compound, theory, remark, barrier height for holes going from Ge to ZnS0.8125Te0.1875 [eV]
Ge/ZnS0.8125Te0.1875 on InP(001), ML-HSE06 with spin–orbit coupling, this method failed a lab check, 1.23